A machine-learned model estimated all of the following values to approximate the stated functional; they are not calculations or measurements. Some random noise has been added.

In ML-estimated HSE06, the pairwise binding energy associated with H substituting for S in the first coordination shell of one Ta atom in place of a host W atom in monolayer WS2 (remark: all defects neutral) is 1.3 eV.
ML-estimated HSE06 puts the complex binding energy (sum of the two neutral formation energies minus that of the neutral pair) for one H atom in place of a host F atom immediately neighbouring one vanadium atom in place of a host Ca atom in fluorite CaF2 at 4.0 eV.
Evaluating the pairwise binding energy for Si substituting for Se adjacent to H at an interstitial site in ZnSe (remark: all defects neutral) with ML-estimated HSE06 gives 3.4 eV.
Here the binding energy (separated minus paired, all defects neutral) for the W vacancy and a single vanadium atom replacing W on neighbouring sites in bulk 2H-WSe2 is given by ML-estimated HSE06 as -0.1 eV.
The value we adopt for the ML-estimated HSE06 neutral-pair binding energy (positive when the pair is more stable than its separate neutral parts) of the nearest-neighbour configuration of an interstitial Na atom and substitutional Si on the O site in In2O3 (Ia-3) is 1.0 eV.
Result for the Te_O substitutional defect and an empty O lattice site in adjacent positions in the hafnon, HfSiO4 lattice (remark: all defects neutral), ML-estimated HSE06 level, pairwise binding energy: about 1.01 eV.
Next is substitutional Li on the B site and a single Al interstitial side by side in cubic BN, where ML-estimated HSE06 puts the neutral-pair binding energy at about 9.2 eV.
If ML-estimated HSE06 is used for interstitial O adjacent to one Cd atom in place of a host Al atom in AlN (P63mc), the resulting neutral-state binding energy is 1.24 eV.
The value we adopt for the ML-estimated HSE06 defect binding energy (pair and separate parts all uncharged, positive means bound) of a pair of adjacent defects in monolayer WS2 comprising Ta on the W sublattice and Ba on the W sublattice is 0.6 eV.
For reference, the ML-estimated HSE06 defect-pair binding energy for an extra Au atom between lattice sites and substitutional Mn on the Zr site on neighbouring sites in monoclinic ZrO2 (remark: all defects neutral) is about 1.6 eV.
For the Ru_Cd substitutional defect directly beside F at a site normally held by Te in zinc-blende CdTe, the association energy (energy released on pairing, with all species neutral) expected from ML-estimated HSE06 is 0.04 eV.
Entry for interstitial Cl and the Ni_Ga substitutional defect in adjacent positions in the GaP (F-43m) lattice: ML-estimated HSE06 pair stabilization energy (energy saved by combining two neutral defects into a neutral complex) = 0.6 eV.
We report the ML-estimated HSE06 binding energy (neutral pair relative to its separate neutral parts, positive if bound) for a pair of adjacent defects in litharge-type SnO comprising the P_Sn substitutional defect and an interstitial Ru atom as 1.1 eV.
